Surrogate-model predictions

Zn(0001) on MoB2(01−12)
functional: ML-predicted r2SCAN+rVV10
remark: this method has passed no lab check, and failed one on pairs that react
work of separation: 2.5 J/m²

Pb(001) on TaN-ended ε-TaN-structured TaN(0001)
functional: ML-predicted r2SCAN+rVV10
remark: this method has passed no lab check, and failed one on pairs that react
work of separation: 1.1 J/m²

rutile-type IrO2(110)/CuAu-type NbIr(101) interface
functional: ML-predicted r2SCAN+rVV10
work of separation: 3.8 J/m²

body-centered cubic Ta(110)/tetragonal NbPd3(101) interface
functional: ML-predicted r2SCAN+rVV10
work of separation: 4.5 J/m²